Machine-learning estimates, not calculations

- monoclinic HfO2, Hf on O's site next to Na on Hf's site: ML-predicted HSE06 energy gain upon Hf_O(+6) + Na_Hf(-3) → Hf_O–Na_Hf(+3) 4.88 eV
- α-Al2O3, nearest-neighbor pair of a F interstitial and substitutional Fe on the Al sublattice: estimated HSE06 (remark: shallow levels aren't counted) transition level for 0/-1 relative to the VBM 2.13 eV
- 4H-SiC (space group P63mc), nearest-neighbor pair of a Ni_i interstitial and antimony on the carbon site: ML-estimated HSE06 complex binding energy for total charge +2 -0.18 eV